Machine-learning estimates, not calculations

## I4/mmm WSi2(101) on P6222 TaGe2(10-11)
ML-estimated r²SCAN+rVV10 results
separation work: 2.72 J m-2

## P4/mmm FePt(001) on P4mm PbTiO3(100)
ML-estimated r²SCAN+rVV10 results
remark: this method failed a lab check: work of separation
separation work: 1.85 J m-2

## rock-salt NaI(100) with an oP₁₀-CrB₄(001) overlayer
ML-estimated r²SCAN+rVV10 results
remark: this method failed a lab check: work of separation
separation work: 0.57 J m-2

## perovskite NdScO₃(100) with a rhombohedral Ti₂O₃(011̄2) overlayer
ML-estimated r²SCAN+rVV10 results
remark: this method failed a lab check: work of separation
separation work: 1.92 J m-2

## monoclinic YNbO₄(010) with a β-W(110) overlayer
ML-estimated r²SCAN+rVV10 results
remark: this method failed a lab check: work of separation
separation work: 1.51 J m-2

## P21/m ZrTe3(001) on P6/mmm ScB2(11-20)
ML-estimated r²SCAN+rVV10 results
separation work: 1.15 J m-2

## P6/mmm NdGa2(10-12) on I4/mcm Zr2Ni(101)
ML-estimated r²SCAN+rVV10 results
separation work: 2.89 J m-2

## Fm-3m NiSi2(111) on P-3m1 Co2AlSi2(0001)
ML-estimated r²SCAN+rVV10 results
separation work: 3.52 J m-2

## I4/mmm MoSi2(001) on P-3m1 Nd2O3(0001)
ML-estimated r²SCAN+rVV10 results
remark: this method failed a lab check: work of separation
separation work: 1.61 J m-2

## orthorhombic CrB(111) with a hexagonal La(0001) overlayer
ML-estimated r²SCAN+rVV10 results
separation work: 3.14 J m-2

## cubic ScSe(100) with a fcc Rh(100) overlayer
ML-estimated r²SCAN+rVV10 results
separation work: 2.95 J m-2

## 1T'-MoTe₂(001) with a tetragonal CoSn₂(100) overlayer
ML-estimated r²SCAN+rVV10 results
separation work: 0.57 J m-2

## Cu(111) bonded to Mo₂C(101) (ζ-Fe2N type)
ML-estimated r²SCAN+rVV10 results
remark: this method has passed no lab check, and failed one on pairs that react
ideal work of separation (W_sep): 3.25 J m-2

## tetragonal GeO₂(110) with a cubic Cs₂GeF₆(110) overlayer
ML-estimated r²SCAN+rVV10 results
separation work: 0.39 J m-2

## tetragonal AgInSe₂(110) with a tetragonal MnIr(110) overlayer
ML-estimated r²SCAN+rVV10 results
remark: this method failed a lab check: work of separation
separation work: 1.98 J m-2

## trigonal SrZn₂P₂(0001) with an antiperovskite Sr₃BiN(110) overlayer
ML-estimated r²SCAN+rVV10 results
separation work: 1.17 J m-2

## orthorhombic Y₄C₅(010) with an orthorhombic TiSi(001) overlayer
ML-estimated r²SCAN+rVV10 results
separation work: 3.87 J m-2

## tetragonal Si₃Ge(110) [diamond structure (100)] with a cubic SrTiO₃(100) overlayer
ML-estimated r²SCAN+rVV10 results
separation work: 1.8 J m-2

## tetragonal TiAl(101) with a tetragonal HfH₂(112) overlayer
ML-estimated r²SCAN+rVV10 results
separation work: 2.71 J m-2

## SnSe(100) [Pnma] with a hexagonal WS₂(0001) overlayer
ML-estimated r²SCAN+rVV10 results
separation work: 0.37 J m-2

## Fm-3m VH2(110) on I4/mmm TiAl3(101)
ML-estimated r²SCAN+rVV10 results
separation work: 2.87 J m-2

## Sr(111) bonded to B-terminated YB₂(0001) (aluminium diboride type)
ML-estimated r²SCAN+rVV10 results
remark: this method has passed no lab check, and failed one on pairs that react
ideal work of separation (W_sep): 3.23 J m-2

## hexagonal Cd(0001) with a bcc Mo(100) overlayer
ML-estimated r²SCAN+rVV10 results
separation work: 2.51 J m-2

## hexagonal InN(101̄0) with an orthorhombic MoO₃(100) overlayer
ML-estimated r²SCAN+rVV10 results
separation work: 0.59 J m-2